crystal; symmetry; case; theory; remark; result
BiHfSbO₄S; P2₁/c, no. 14; -; ML-r2SCAN+rVV10; -; formation enthalpy -2.10 eV/atom
RhTe₂ contact to 1L MoSSe (Se side down); -; -; ML-r2SCAN+rVV10 with HSE06 band edges; this method failed a lab check; electron Schottky barrier 1.19 eV
amorphous Ni46Sr26Si17Hf11 oxide; -; -; ML-r2SCAN with HSE06's shift; "a learned potential made the glass; this method failed a lab check"; estimated Tauc gap energy ET 4.50 eV
Li₈N₂Se; I4₁md, no. 109; F on the Se site; ML-DD-RSH-CAM; further charges may be stable; charge-state transition level (+/0) referenced to the VBM 2.20 eV